# Output of a DFT surrogate for materials that may not exist (not simulated directly)

ML-r2SCAN meta-GGA predicts that InO4Ra2Sc (space group P4/mmm) has an average electron effective mass of 0.62 m_e.

ML-r²SCAN+rVV10 predicts that C8H18F6O6Cu2S2 (space group R-3m) has an average electron effective mass of 23.9 m_e.

ML-r²SCAN+U predicts that MnNbO8V2 (space group Cmmm) has an average electron effective mass of 1.58 m_e.

ML-r2SCAN meta-GGA predicts that ErLiSe2 (space group R-3m) has an average electron effective mass of 0.44 m_e.